# Properties predicted by machine learning for materials that may not exist

Copper vacancy hopping in TlCuMgOS2 (space group #11) (ion charge: 1, path: the easiest) was studied in ML-HSE06 on a learned potential's paths, where its Em equals 0.49 eV.

Mercury vacancy hopping in MoTiHgO6 (space group #60) (ion charge: 3, path: the easiest) was studied in ML-r2SCAN+U on a learned potential's paths, where its Em equals 1.19 eV.

Within ML-HSE06 on a learned potential's paths, chlorine vacancy hopping in PtTl2Cl4 (space group #123) (ion charge: -1, path: the easiest) is found to have an Em of 0.45 eV.

Within ML-r2SCAN on a learned potential's paths, strontium vacancy hopping in Y2Sr3O6 (space group #139) (ion charge: 2, path: the easiest) is found to have an Em of 0.93 eV.